Estimated by a model fitted to DFT

ML-r²SCAN+rVV10 predicts that the Pm3̄m MgPd(111)/P6/mmm TiB₂(101̄1) interface has a work of separation of 2.77 J/m².
ML-r²SCAN+rVV10 gives P6/mmm SrPd5(0001) on P-31c Ti3O(0001) a work of separation of 5.83 J/m².
ML-r²SCAN+rVV10 gives the R3̄m TlBiS₂(0001)/P3̄m1 Pd₃P₂S₈(0001) interface a work of separation of 0.27 J/m².
ML-r²SCAN+rVV10 predicts that the Fm3̄m Au(111)/Pnma ScAlO₃(001) interface (remark: this method failed a lab check: work of separation) has a work of separation of 0.86 J/m².
ML-r²SCAN+rVV10 predicts that the Pm3̄m TmIn₃(110)/P6₃/mcm Zr₅Si₃(101̄0) interface has a work of separation of 2.83 J/m².
ML-r²SCAN+rVV10 gives the Im3̄m K(100)/Pnma Sb₂S₃(100) interface (remark: this method failed a lab check: work of separation) a work of separation of 0.76 J/m².
ML-r²SCAN+rVV10 gives the I4₁md TaAs(001)/P6₃mc CdSe(101̄0) interface (remark: this method failed a lab check: work of separation) a work of separation of 1.3 J/m².
ML-r²SCAN+rVV10 predicts that the Pnma PtSi(101)/Pnnm Zr₂Se(100) interface has a work of separation of 2.27 J/m².